Learned estimates of DFT results for real and hypothetical materials (not calculations).

Within ML-r2SCAN+rVV10, IrO₂(100) (P4₂/mnm)/Ag₃AsSe₃(112̄0) (R3c) (remark: this method failed a lab check) is found to have a work of separation of 1.30 J/m2. Within ML-r2SCAN+rVV10, Mo₃Ga(100) (Pm3̄n)/MgF₂(100) (P4₂/mnm), lattice match 4 (remark: this method failed a lab check) is found to have a work of separation of 0.70 J/m2. Im-3m Cr(110) on Fd-3m CoCr2O4(100) was studied in ML-r2SCAN+rVV10 (remark: this method failed a lab check), where its work of separation equals 3.21 J/m2. TaMoN(001) (P4/nmm)/ZrO₂(100) (P4₂/nmc) was studied in ML-r2SCAN+rVV10 (remark: this method failed a lab check), where its work of separation equals 1.69 J/m2. Within ML-r2SCAN+rVV10, Mn₃Ga(001) (I4/mmm)/Ba₂BiSbO₆(011̄2) (R3̄) (remark: this method failed a lab check) is found to have a work of separation of 1.50 J/m2. Within ML-r2SCAN+rVV10, BAs(110) (F4̄3m)/W(110) (Im3̄m) (remark: this method failed a lab check) is found to have a work of separation of 3.45 J/m2. Within ML-r2SCAN+rVV10, Na₂S(111) (Fm3̄m)/CaSe(100) (Fm3̄m) (remark: this method failed a lab check) is found to have a work of separation of 0.45 J/m2. Within ML-r2SCAN+rVV10, PdCoO₂(011̄5) (R3̄m)/AlNbO₄(001) (C2/m) (remark: this method failed a lab check) is found to have a work of separation of 1.39 J/m2.